{"compound": "Ag6 Ba6 H4 Se15 Sr4", "space_group": "C2/m", "method": "ML-r2SCAN", "formation energy [eV per atom]": -1.4}
{"compound": "Hf2 N1 Sn1 Zr1", "space_group": "Cmcm", "method": "ML-r2SCAN", "plasma frequency [eV]": 3.6}